Approximate values from a learned model for known or invented materials (not first-principles results):

When monoclinic CaZn(AsO₄)F (space group C2/c) is calculated with ML-HSE06 hybrid DFT, the predicted direct band gap is 5.4 eV. We ran ML-HSE06 hybrid DFT on monoclinic Ba₂NpSe₆ (space group P2₁) and found that its predicted direct band gap is 1.4 eV. We ran ML-r²SCAN+U on BaCaMn2O6 (space group Fm-3m) and found that its predicted direct band gap is 1.0 eV. When orthorhombic LaAsS₃ (space group Pna2₁) is calculated with ML-HSE06 hybrid DFT, the predicted direct band gap is 1.9 eV. We ran ML-HSE06 hybrid DFT on orthorhombic K₂NiTaS₂Se₂ (space group Fdd2) and found that its predicted direct band gap is 2.4 eV. When RaCoOS (space group Cmcm) is calculated with ML-HSE06 hybrid DFT, the predicted direct band gap is 3.0 eV. We ran ML-HSE06 hybrid DFT on monoclinic Y₉Sc₃In₄Te₂₄ (space group Cm) and found that its predicted direct band gap is 1.2 eV. We ran ML-r²SCANh on orthorhombic SiS (space group Cmc2₁) and found that its predicted direct band gap is 1.2 eV.